crystal  symmetry  functional  remark  highest Γ-point phonon frequency [cm-1]
Ca2NSbZn  P2_1/m, monoclinic  ML-r2SCAN+rVV10  without LO-TO splitting  635
C18H20Ag2N8  P-1, triclinic  ML-r2SCAN  without LO-TO splitting  3281
Sr3CaF8  P-1  ML-r2SCAN  without LO-TO splitting  391
Lu15MoO48W8  P1, triclinic  ML-r2SCAN  without LO-TO splitting  877
B6O12SZn4  I-43m, cubic  ML-r2SCAN  without LO-TO splitting  1067
AlF2H  Cc, monoclinic  ML-r2SCAN  without LO-TO splitting  1827
CoF2·H2O  Pna2_1, orthorhombic  ML-r2SCAN+U+rVV10  without LO-TO splitting  3763
Sr3YTa3GeO14  P21/c  ML-r2SCAN  without LO-TO splitting  889
GaIn6O12PZn3  P3, trigonal  ML-r2SCAN  without LO-TO splitting  738
Al12BaO19  P6_3mc, hexagonal  ML-r2SCAN  without LO-TO splitting  917
MgBW  P4mm  ML-r2SCAN  without LO-TO splitting  660
AlAu2FeO4  C2/m, monoclinic  ML-r2SCAN+U  without LO-TO splitting  691
TlCa(SF4)Cl  P21/c  ML-r2SCAN  without LO-TO splitting  704
CoF6FeRb  C222_1, orthorhombic  ML-r2SCAN+rVV10  without LO-TO splitting  562
Al4CaO13Te3  P-1, triclinic  ML-r2SCAN  without LO-TO splitting  880
Li3Zr2Pd2SF13  P1  ML-r2SCAN  without LO-TO splitting  651
BeGe2HgN4  P2_1, monoclinic  ML-HSEsol  without LO-TO splitting  859
InSn2SF5  P3m1  ML-r2SCAN  without LO-TO splitting  480
AlFeO6SnZn  I-4, tetragonal  ML-r2SCAN  without LO-TO splitting  762
CuGa2IrO10Zn6  R3m, rhombohedral  ML-r2SCAN  without LO-TO splitting  683
MgO6Sr2Tc  Fm-3m, cubic  ML-r2SCAN  without LO-TO splitting  816
In2S4Te  I4/m, tetragonal  ML-r2SCAN+rVV10  without LO-TO splitting  355
Cs2O3Zn2  C2/m, monoclinic  ML-r2SCAN  without LO-TO splitting  604
V2Mo2O11  C2/m  ML-r2SCAN  without LO-TO splitting  1043